Estimated by a model fitted to DFT

compound	method	remark	W_sep [J/m2]
Pb2OClF (010)/RbGeI3 (110) interface	ML-predicted r²SCAN+rVV10	-	0.23
AlGaN2 (100) [wurtzite (11-20)]/trigonal GeO2 (10-10) interface	ML-predicted r²SCAN+rVV10	-	3.28
Ir3Si (001)/SmSF (001) interface	ML-predicted r²SCAN+rVV10	this method failed a lab check: work of separation	2.16
Ti3InN (100)/MgSb2O6 (100) interface	ML-predicted r²SCAN+rVV10	this method failed a lab check: work of separation	4.56
Cmcm CaAg(111) on I4/mmm Sr2ZnN2(001)	ML-predicted r²SCAN+rVV10	this method failed a lab check: work of separation	1.1
matlockite-structured BiOCl (001)–Co (0001) interface	ML-predicted r²SCAN+rVV10	this method failed a lab check: a work of adhesion's change between two substrates	0.47
X1 oxyorthosilicate-structured La2SiO5 (−101)–Tl (0001) interface	ML-predicted r²SCAN+rVV10	this method failed a lab check: a work of adhesion's change between two substrates	0.48
Immm V3B4(001) on Pm-3m ThRh3(110)	ML-predicted r²SCAN+rVV10	-	5.43